Estimates for ideal, clean interfaces

crystal & method & work of separation [J/m^2] \\
\hline
Gd2BiO2 (001) (I4/mmm)/CoGe (100) (C2/m) stack & surrogate r2SCAN+rVV10 & 2.6 \\